NdCa2NaS4 [P2/m, No. 10] / ML-r²SCAN+rVV10 / energy separation to the next conduction band: 1.19 eV